Estimated by a model fitted to DFT

ML-predicted hybrid DFT (HSE06) predicts that Re incorporated on the Hf sublattice next to an O monovacancy in m-hafnia has a binding energy (positive if they attract) (Re_Hf(+2) + v_O(+2) → Re_Hf–v_O(+4)) of -0.77 eV.